Predictions of a model fitted to DFT for known or invented materials

At the ML-DFT-r2SCAN level, K2Ti3Be2Pb9O18 [#15] shows an electronic contribution to the dielectric constant of 4.66.